Estimates for ideal, clean interfaces

crystal & theory & W$_{sep}$ [J/m2] \\
\hline
monoclinic PrCuS₂ (001) covered by monoclinic V₂O₅ (001) & estimated r2SCAN+rVV10 & 0.96 \\